# A fitted model's guesses for possibly hypothetical materials

We ran ML-r2SCAN meta-GGA on Cs3F12FrK2Tl2 (P2/m, #10) and found that its mh* is 9.0 m₀.

When CoOsP7Si (P-3, #147) is calculated with ML-r2SCAN meta-GGA, the predicted energy band gap is 0.14 eV.

When HfNI (Pmmn) is calculated with ML-r2SCAN+rVV10 (remark: without LO-TO splitting), the maximum zone-center phonon frequency (no LO-TO splitting) is 640 cm^-1.

We ran an ML model of the study of adsorption in HSE06+D4 (starting from r2SCAN's structures) on a (10-14)-oriented surface of CaLa2O7Ti3 (R-3m, #166) and found that its H adsorption energy (HSE06+D4) is -1.00 eV.

We ran ML-DD-RSH-CAM on a H_{i} center in AsO3Sb (P21/c, #14) (remark: further charges may be stable) and found that its (0/-) CTL above the VBM is 3.97 eV.

When Nb3S18Sm2Sr6Y (P-1, #2) is calculated with ML-r2SCAN meta-GGA, the mh* is 2.23 m₀.

We ran ML-r2SCAN meta-GGA on amorphous Ge35Si46As19 (remark: a learned potential made the glass) and found that its static dielectric constant is 16.8.

When Fe8Ga2P (C2/m, #12) is calculated with ML-r2SCAN meta-GGA, the plasma energy is 4.21 eV.